These calculated values have been blurred a little, so none is exact.

Next is a substitutional Sc impurity (Al or In site) at the In0.5Al0.5As/InP(001) interface (0.72×10¹⁴ cm⁻²), where approximate DFT-r2SCAN puts the shift of the VBO and CBO (In0.5Al0.5As − InP) at 0.0 eV.
If approximate DFT-HSE06 is used for a substitutional Al impurity (Ga or In site) at the In0.5Ga0.5As/InP(001) interface (1.43×10¹⁴ cm⁻²), the resulting shift of the VBO and CBO (In0.5Ga0.5As − InP) is 0.01 eV.
The approximate DFT-r2SCAN result for the shift of the VBO and CBO (AlN − GaN) of an interstitial hydrogen atom at the interface of AlN grown on (0001)-oriented GaN (2.85×10¹⁴ cm⁻²) is -0.16 eV.
Next is Ge_Si at the GaP/Si(001) heterointerface (1.69×10¹⁴ cm⁻²), where approximate DFT-r2SCAN puts the change in ΔEv and ΔEc (GaP − Si) at 0.0 eV.
Method: approximate DFT-r2SCAN; property: shift of the VBO and CBO (Al0.25Ga0.75N − GaN); structure: an interstitial hydrogen atom at the interface of Al0.25Ga0.75N grown on (0001)-oriented GaN (2.85×10¹⁴ cm⁻²); value: -0.09 eV.
In this work, the shift of the VBO and CBO (In0.5Ga0.5As − InP) for a substitutional Sc impurity (Ga or In site) at the In0.5Ga0.5As/InP(001) interface (1.43×10¹⁴ cm⁻²) at the approximate DFT-r2SCAN level is about 0.01 eV.
The approximate DFT-r2SCAN number for the change in ΔEv and ΔEc (Si0.5Ge0.5 − Si) of Pb in place of Ge or Si at the interface of Si0.5Ge0.5 on Si(001) (0.84×10¹⁴ per cm²) (remark: the alloy is an ordered stand-in) is about -0.01 eV.
Going by approximate DFT-r2SCAN, the change in ΔEv and ΔEc (Si0.75Ge0.25 − Si) for tin substituted for germanium or silicon at the interface of Si0.75Ge0.25 grown on Si(110) (0.6×10¹⁴ cm⁻²) (remark: the alloy is an ordered stand-in) should be about 0.0 eV.
Estimated shift of the VBO and CBO (Al0.25Ga0.75As − GaAs) for substitutional N on the As site at the Al0.25Ga0.75As/GaAs(001) interface (1.56×10¹⁴ cm⁻²) (approximate DFT-HSE06): about 0.0 eV.
